ML estimates for possibly hypothetical materials (not calculations):

[ML-r2SCAN, quasi-harmonic to first order] Sc2W3N6 (space group P63/mmc): αV/3 at 300 K (r2SCAN) = 5 ppm/K
[ML-r²SCAN] Al₀.₆Zr₀.₃₃Si₀.₀₇O₀.₆₈N₀.₆₈ glass (remark: a learned potential made the glass): static relative permittivity εr = 16